AgInF<sub>3</sub> (Pnnm, No. 58) was studied in ML-r²SCAN+U, where its shear modulus equals 14 GPa. Li<sub>2</sub>LaYTe<sub>4</sub> (C2/m, No. 12) was studied in ML-r2SCAN, where its shear modulus equals 18 GPa. Within ML-r²SCAN+rVV10, Sr<sub>2</sub>CaAs<sub>2</sub> (Cmcm, No. 63) is found to have a shear modulus of 20 GPa. MnCu4Ge2Pd4Au12 (C2/m) was studied in ML-r2SCAN, where its shear modulus equals 29 GPa.